Estimates for ideal, clean interfaces

P4/n SrBr₂(100) deposited on R3̄m NaInSe₂(011̄2) was studied in estimated r2SCAN+rVV10, where its separation work equals 0.64 J/m2.
Cmcm Pd₃S(110) deposited on I4/mmm Mn₂Au(001) was studied in estimated r2SCAN+rVV10, where its separation work equals 3.38 J/m2.
Cmcm Zr3AlN(021) on Immm CsO(011) was studied in estimated r2SCAN+rVV10 (remark: this method failed a lab check: work of separation), where its separation work equals 0.45 J/m2.
Within estimated r2SCAN+rVV10, P2₁2₁2₁ ZnO₂H₂(010) deposited on I4/mmm Sr₄As₂O(101) is found to have a separation work of 1.76 J/m2.
Cmcm YGe₃(010) deposited on P4̄3m Cu₃TaS₄(100) was studied in estimated r2SCAN+rVV10 (remark: this method failed a lab check: work of separation), where its separation work equals 1.95 J/m2.
I41/amd YSi2(101) on P-3m1 CaI2(0001) was studied in estimated r2SCAN+rVV10 (remark: this method failed a lab check: work of separation), where its separation work equals 0.35 J/m2.
Pm3̄n Nb₃Au(110) deposited on Fd3̄m MgSc₂S₄(100) was studied in estimated r2SCAN+rVV10 (remark: this method failed a lab check: work of separation), where its separation work equals 2.3 J/m2.
Pm-3m Cu3Au(111) on P63/mmc NbSe2(0001) was studied in estimated r2SCAN+rVV10, where its separation work equals 1.32 J/m2.
Within estimated r2SCAN+rVV10, Cmcm Zr₃AlN(001) deposited on Fm3̄m Ir(110) is found to have a separation work of 5.49 J/m2.
P-421m BaS3(100) on R-3m KYS2(0001) was studied in estimated r2SCAN+rVV10, where its separation work equals 0.46 J/m2.
Within estimated r2SCAN+rVV10, Pm-3m VIr3(100) on Pm-3n V3Sn(100) is found to have a separation work of 5.39 J/m2.
Pm3̄n Nb₃Pt(111) deposited on P6₃/mmc MoTe₂(0001) was studied in estimated r2SCAN+rVV10 (remark: this method failed a lab check: work of separation), where its separation work equals 1.55 J/m2.
Within estimated r2SCAN+rVV10, R3̄c Ti₂O₃(0001) deposited on Fm3̄m NdTe(100) is found to have a separation work of 1.58 J/m2.
Fm3̄m RbI(110) deposited on P2/c ScTaO₄(010) was studied in estimated r2SCAN+rVV10, where its separation work equals 0.45 J/m2.
Pm3̄m LaSn₃(100) deposited on I4̄2d AgInTe₂(001) was studied in estimated r2SCAN+rVV10 (remark: this method failed a lab check: work of separation), where its separation work equals 1.21 J/m2.
Within estimated r2SCAN+rVV10, I4̄3d Th₃P₄(110) deposited on P2₁3 FeSi(110) is found to have a separation work of 2.74 J/m2.
I4/mmm Pt₂Si(100) deposited on R3m NiS(101̄1) was studied in estimated r2SCAN+rVV10, where its separation work equals 1.68 J/m2.
Pm3̄n Nb₃Ge(100) deposited on Pm3̄m NdCd(100) was studied in estimated r2SCAN+rVV10, where its separation work equals 2.92 J/m2.
Cmce Ga(001) on Fd-3m LuIr2(111) was studied in estimated r2SCAN+rVV10, where its separation work equals 3.5 J/m2.
Fm3̄m Ag(110) deposited on P6₃/mmc Zr(0001) was studied in estimated r2SCAN+rVV10, where its separation work equals 2.92 J/m2.
P-6m2 WN(0001) on I-43m Pd16S7(110) was studied in estimated r2SCAN+rVV10, where its separation work equals 4.07 J/m2.
Within estimated r2SCAN+rVV10, I4/mcm Fe₂B(211) deposited on Fd3̄m YPt₂(100) is found to have a separation work of 3.16 J/m2.
Within estimated r2SCAN+rVV10, Fd3̄m C(111) deposited on C2/m Sc₂Si₂O₇(110) is found to have a separation work of 2.28 J/m2.
Within estimated r2SCAN+rVV10, P6₃/mmc Zr(0001) deposited on Pm3̄m PrB₆(111) is found to have a separation work of 3.31 J/m2.